Estimated by a model fitted to DFT

Tc(0001) grown on KMgF3(100) by ML-r2SCAN+rVV10 (remark: this method failed a lab check: work of separation) → work of separation 0.71 J/m²
MoN(10-10) grown on W2B(001) by ML-r2SCAN+rVV10 → work of separation 5.48 J/m²
Ta(110) on an Al-terminated Ta2AlC(0001) substrate by ML-r2SCAN+rVV10 (remark: this method has passed no lab check, and failed one on pairs that react) → work of separation 4.39 J/m²
F-43m GaAs(110) on Fm-3m AgCl(110) by ML-r2SCAN+rVV10 → work of separation 1.03 J/m²
tetragonal YSi2(001) grown on Li3Sb(111) by ML-r2SCAN+rVV10 (remark: this method failed a lab check: work of separation) → work of separation 1 J/m²
Rh(111) grown on Zr(0001) by ML-r2SCAN+rVV10 → work of separation 5.69 J/m²
Ag3Sn(100) grown on TlI(010) by ML-r2SCAN+rVV10 (remark: this method failed a lab check: work of separation) → work of separation 0.52 J/m²
HfGe2(010) grown on Ta5N6(0001) by ML-r2SCAN+rVV10 → work of separation 2.92 J/m²
RhTe(10-10) grown on In(110) by ML-r2SCAN+rVV10 → work of separation 1.27 J/m²
TiRu(100) grown on ZrCl2(0001) by ML-r2SCAN+rVV10 (remark: this method failed a lab check: work of separation) → work of separation 0.65 J/m²
Ta2B(101) grown on Hf(0001) by ML-r2SCAN+rVV10 → work of separation 4.58 J/m²
Au(111) grown on V3Sb(110) by ML-r2SCAN+rVV10 → work of separation 3.94 J/m²